# Neural-network predictions for known or invented materials (not simulated directly)

Calculations on rhombohedral Ca1 In4 Sc3 (space group R-3m, #166) with ML-r2SCAN yield a rms Fermi velocity of 4.27 ×10⁵ m/s.
Calculations on Zr8Ta4SiB2 (space group Immm) with ML-r2SCAN yield a rms Fermi velocity of 2.34 ×10⁵ m/s.
Calculations on rhombohedral Sb2 Y1 Zn1 (space group R-3m, #166) with ML-r2SCAN yield a rms Fermi velocity of 7.31 ×10⁵ m/s.
Calculations on cubic Al3 Ga2 Sc4 (space group I-43m, #217) with ML-r2SCAN yield a rms Fermi velocity of 2.61 ×10⁵ m/s.
Calculations on tetragonal In1 Sr2 (space group P4/nmm, #129) with ML-r2SCAN yield a rms Fermi velocity of 4.44 ×10⁵ m/s.
With ML-r2SCAN, we obtain for Sc16AlSn3PtAu3 (space group C2/m) a rms Fermi velocity of 1.87 ×10⁵ m/s.
With ML-r2SCAN, we obtain for orthorhombic Ca6 Ga5 Si1 (space group Cmmm, #65) a rms Fermi velocity of 7.72 ×10⁵ m/s.
Calculations on ScCo2Tl (space group I4/mcm) with ML-r2SCAN yield a rms Fermi velocity of 3.18 ×10⁵ m/s.